Output of a DFT surrogate for possibly hypothetical materials

crystal  space group  case  theory  remark  ionization potential [eV]
cubic cesium sodium oxide CsNaO(100) slab  #198  from the bulk band edges  ML-r²SCAN+rVV10  -  2.17
monoclinic FrIF4(10-1) slab  #4  from the bulk band edges  ML-r2SCAN  -  6.74
orthorhombic strontium indium gallium selenide Sr2InGaSe5(010) slab  #36  from the bulk band edges  ML-r²SCAN+rVV10  -  6.27
Li2NiZrO4  I-4m2  (310) surface, from the bulk band edges  ML-HSE06  -  5.75
triclinic magnesium titanium nitride MgTiN2(001) slab  #2  from the bulk band edges  ML-HSE06  -  4.75
SrGa6Si2Te6  Fmm2  (100) surface, from the bulk band edges  ML-r2SCAN  -  4.68
orthorhombic CuNiSbSe3(031) slab  #58  from the bulk band edges  ML-r2SCAN  -  5.04
tetragonal Dy2PdGeO6(301) slab  #136  from the bulk band edges  ML-HSE06  4f levels left out  6.61
tetragonal lanthanum vanadium oxide LaVO4(101) slab  #141  from the bulk band edges  ML-HSE06  -  6.31
monoclinic calcium vanadium oxide Ca2V2O7(20-1) slab  #15  from the bulk band edges  ML-r2SCAN  -  7.73
triclinic manganese iron scandium oxide Mn3Fe4Sc6O24(01-1) slab  #2  from the bulk band edges  ML-r²SCAN+U  -  6.58
TlPaWO6  Imma  (110) surface, from the bulk band edges  ML-r2SCAN  -  6.69
In2Hg6VCl18  R-3  (01-12) surface, from the bulk band edges  ML-r²SCAN+U  -  6.45
tetragonal Cs12Mn3TlNiCl21(114) slab  #141  from the bulk band edges  ML-HSE06  -  5.27
orthorhombic RaMoSF4(001) slab  #57  from the bulk band edges  ML-r²SCAN+U  -  5.69
YBi3O6  R-3  (02-21) surface, from the bulk band edges  ML-r²SCAN+U  -  4.90